Estimated by a model fitted to DFT

Within surrogate HSE, Br on O's site next to Re on Sn's site in α-SnO (P4/nmm) is found to have an E<sub>b</sub> (positive = bound) for Fermi energy at the valence band edge of -0.78 eV.
Within estimated HSE, the La<sub>W</sub>-V<sub>W</sub> associate in 2H-WS<sub>2</sub> (P6<sub>3</sub>/mmc, no. 194) is found to have an E<sub>b</sub> (positive = bound) for neutral pair from neutral constituents of 2.59 eV.
Within ML-HSE, the Ga<sub>Zr</sub>-Li<sub>Zr</sub> associate in m-ZrO<sub>2</sub> is found to have an E<sub>b</sub> (positive = bound) for Ga<sub>Zr</sub><sup>-</sup> + Li<sub>Zr</sub><sup>0</sup> -> (Ga<sub>Zr</sub>-Li<sub>Zr</sub>)<sup>-</sup> of 0.91 eV.
Within ML-predicted HSE, Al on C's site next to Mn on C's site in diamond (C) is found to have an E<sub>b</sub> (positive = bound) for Al<sub>C</sub><sup>-</sup> + Mn<sub>C</sub><sup>+</sup> -> (Al<sub>C</sub>-Mn<sub>C</sub>)<sup>0</sup> of 1.39 eV.
Within ML-HSE, the Sr<sub>Al</sub>-H<sub>i</sub> associate in α-Al<sub>2</sub>O<sub>3</sub> is found to have an E<sub>b</sub> (positive = bound) for Sr<sub>Al</sub><sup>-</sup> + H<sub>i</sub><sup>-</sup> -> (Sr<sub>Al</sub>-H<sub>i</sub>)<sup>2-</sup> of -0.14 eV.
Cl on N's site next to O on N's site in wurtzite GaN (P63mc) was studied in ML-predicted HSE, where its E<sub>b</sub> (positive = bound) for Cl<sub>N</sub><sup>0</sup> + O<sub>N</sub><sup>+</sup> -> (Cl<sub>N</sub>-O<sub>N</sub>)<sup>+</sup> equals 0.27 eV.
Within ML-estimated HSE, the Al<sub>Si</sub>-Sc<sub>C</sub> associate in 4H-SiC (P6<sub>3</sub>mc, no. 186) is found to have an E<sub>b</sub> (positive = bound) for Al<sub>Si</sub><sup>-</sup> + Sc<sub>C</sub><sup>2+</sup> -> (Al<sub>Si</sub>-Sc<sub>C</sub>)<sup>+</sup> of 1.52 eV.
Within ML-HSE, the Sn<sub>Ge</sub>-Cu<sub>i</sub> associate in diamond-cubic Ge is found to have an E<sub>b</sub> (positive = bound) for neutral pair from neutral constituents of 0 eV.
Within ML-HSE, the K<sub>In</sub>-Se<sub>P</sub> associate in zincblende InP (F-43m, no. 216) is found to have an E<sub>b</sub> (positive = bound) for Fermi energy at mid-gap of 0.95 eV.
Within ML-estimated HSE, the Ga<sub>Zr</sub>-Ti<sub>Zr</sub> associate in monoclinic HfZrO<sub>4</sub> (Pc, no. 7) (alloy in an ordered configuration) is found to have an E<sub>b</sub> (positive = bound) for Ga<sub>Zr</sub><sup>-</sup> + Ti<sub>Zr</sub><sup>2-</sup> -> (Ga<sub>Zr</sub>-Ti<sub>Zr</sub>)<sup>3-</sup> of -0.15 eV.
The Br<sub>N</sub>-Mn<sub>i</sub> associate in hexagonal BN was studied in surrogate HSE, where its E<sub>b</sub> (positive = bound) for Br<sub>N</sub><sup>0</sup> + Mn<sub>i</sub><sup>+</sup> -> (Br<sub>N</sub>-Mn<sub>i</sub>)<sup>+</sup> equals 1.03 eV.
The S<sub>F</sub>-W<sub>Ca</sub> associate in fluorite CaF<sub>2</sub> was studied in ML-estimated HSE, where its E<sub>b</sub> (positive = bound) for S<sub>F</sub><sup>-</sup> + W<sub>Ca</sub><sup>+</sup> -> (S<sub>F</sub>-W<sub>Ca</sub>)<sup>0</sup> equals 1.79 eV.
The Ge<sub>Be</sub>-H<sub>i</sub> associate in wurtzite BeO (P6<sub>3</sub>mc, no. 186) was studied in ML-HSE, where its E<sub>b</sub> (positive = bound) for Ge<sub>Be</sub><sup>2-</sup> + H<sub>i</sub><sup>-</sup> -> (Ge<sub>Be</sub>-H<sub>i</sub>)<sup>3-</sup> equals -0.13 eV.
Within estimated HSE, Si on N's site next to Sn on Si's site in β-Si3N4 (P63/m) is found to have an E<sub>b</sub> (positive = bound) for Si<sub>N</sub><sup>2+</sup> + Sn<sub>Si</sub><sup>0</sup> -> (Si<sub>N</sub>-Sn<sub>Si</sub>)<sup>2+</sup> of 2 eV.
Within estimated HSE, the Ag<sub>Ga</sub>-Ga<sub>i</sub> associate in beta-Ga<sub>2</sub>O<sub>3</sub> (C2/m, no. 12) is found to have an E<sub>b</sub> (positive = bound) for Ag<sub>Ga</sub><sup>2-</sup> + Ga<sub>i</sub><sup>3+</sup> -> (Ag<sub>Ga</sub>-Ga<sub>i</sub>)<sup>+</sup> of 3.4 eV.
The In<sub>Si</sub>-C<sub>i</sub> associate in orthorhombic Si<sub>2</sub>N<sub>2</sub>O (Cmc2<sub>1</sub>, no. 36) was studied in estimated HSE, where its E<sub>b</sub> (positive = bound) for In<sub>Si</sub><sup>-</sup> + C<sub>i</sub><sup>0</sup> -> (In<sub>Si</sub>-C<sub>i</sub>)<sup>-</sup> equals 0.35 eV.
The Hf<sub>Mg</sub>-Y<sub>Mg</sub> associate in rocksalt MgO was studied in ML-predicted HSE, where its E<sub>b</sub> (positive = bound) for Hf<sub>Mg</sub><sup>0</sup> + Y<sub>Mg</sub><sup>0</sup> + e⁻ -> (Hf<sub>Mg</sub>-Y<sub>Mg</sub>)<sup>-</sup> equals 0.9 eV.
Within estimated HSE, the S<sub>O</sub>-Y<sub>Si</sub> associate in α-quartz SiO<sub>2</sub> is found to have an E<sub>b</sub> (positive = bound) for S<sub>O</sub><sup>+</sup> + Y<sub>Si</sub><sup>0</sup> -> (S<sub>O</sub>-Y<sub>Si</sub>)<sup>+</sup> of 3 eV.
The Zn<sub>Si</sub>-Mn<sub>i</sub> associate in diamond cubic Si (Fd-3m, no. 227) was studied in ML-HSE, where its E<sub>b</sub> (positive = bound) for Zn<sub>Si</sub><sup>2-</sup> + Mn<sub>i</sub><sup>+</sup> -> (Zn<sub>Si</sub>-Mn<sub>i</sub>)<sup>-</sup> equals 1.5 eV.
Within surrogate HSE, the F<sub>i</sub>-N<sub>i</sub> associate in tetragonal GeO<sub>2</sub> is found to have an E<sub>b</sub> (positive = bound) for F<sub>i</sub><sup>-</sup> + N<sub>i</sub><sup>0</sup> -> (F<sub>i</sub>-N<sub>i</sub>)<sup>-</sup> of 0.6 eV.
Within surrogate HSE, a zirconium-for-molybdenum substitution paired with an interstitial vanadium atom in 2H-MoS<sub>2</sub> (P6<sub>3</sub>/mmc, no. 194) is found to have an E<sub>b</sub> (positive = bound) for Zr<sub>Mo</sub><sup>2-</sup> + vanadium<sub>i</sub><sup>2+</sup> -> (Zr<sub>Mo</sub>-vanadium<sub>i</sub>)<sup>0</sup> of 1.75 eV.
Within surrogate HSE, the Hf<sub>Sr</sub>-Mn<sub>Ti</sub> associate in antiferrodistortive SrTiO<sub>3</sub> is found to have an E<sub>b</sub> (positive = bound) for Fermi energy at the conduction band edge of 0.19 eV.
Within surrogate HSE, the S<sub>O</sub>-Se<sub>O</sub> associate in cubic Sc<sub>2</sub>O<sub>3</sub> is found to have an E<sub>b</sub> (positive = bound) for neutral pair from neutral constituents of 0.34 eV.
Within ML-HSE, a vacancy of Se next to interstitial Be in 2H-WSe2 (P63/mmc) is found to have an E<sub>b</sub> (positive = bound) for neutral pair from neutral constituents of 2.21 eV.
Within ML-predicted HSE, Al on In's site next to As on O's site in InGaZnO4 (P2/m) (an ordered alloy) is found to have an E<sub>b</sub> (positive = bound) for Fermi energy at the conduction band edge of 0.28 eV.
The C<sub>S</sub>-V<sub>Zn</sub> associate in zincblende ZnS (F-43m, no. 216) was studied in ML-estimated HSE, where its E<sub>b</sub> (positive = bound) for C<sub>S</sub><sup>0</sup> + V<sub>Zn</sub><sup>0</sup> -> (C<sub>S</sub>-V<sub>Zn</sub>)<sup>0</sup> equals 2.27 eV.
Within estimated HSE, the Ni<sub>Ga</sub>-Se<sub>As</sub> associate in zincblende GaAs is found to have an E<sub>b</sub> (positive = bound) for Fermi energy at mid-gap of 0.47 eV.
The K<sub>i</sub>-K<sub>i</sub> associate in cuprite (Cu<sub>2</sub>O) was studied in ML-predicted HSE, where its E<sub>b</sub> (positive = bound) for K<sub>i</sub><sup>+</sup> + K<sub>i</sub><sup>+</sup> -> (K<sub>i</sub>-K<sub>i</sub>)<sup>2+</sup> equals -0.42 eV.
Within surrogate HSE, the Cl<sub>As</sub>-V<sub>As</sub> associate in CuAu-I ordered InGaAs<sub>2</sub> (alloy in an ordered configuration) is found to have an E<sub>b</sub> (positive = bound) for Fermi energy at the valence band edge of -0.32 eV.
The Ta<sub>In</sub>-Be<sub>i</sub> associate in bixbyite In<sub>2</sub>O<sub>3</sub> was studied in ML-estimated HSE, where its E<sub>b</sub> (positive = bound) for neutral pair from neutral constituents equals -0.74 eV.
The La<sub>Al</sub>-Ti<sub>Al</sub> associate in wurtzite AlN was studied in surrogate HSE, where its E<sub>b</sub> (positive = bound) for La<sub>Al</sub><sup>0</sup> + Ti<sub>Al</sub><sup>0</sup> -> (La<sub>Al</sub>-Ti<sub>Al</sub>)<sup>0</sup> equals 0.2 eV.
Within surrogate HSE, the Ta<sub>Hf</sub>-Ti<sub>Hf</sub> associate in monoclinic HfO<sub>2</sub> (P2<sub>1</sub>/c, no. 14) is found to have an E<sub>b</sub> (positive = bound) for Ta<sub>Hf</sub><sup>-</sup> + Ti<sub>Hf</sub><sup>2-</sup> -> (Ta<sub>Hf</sub>-Ti<sub>Hf</sub>)<sup>3-</sup> of -0.31 eV.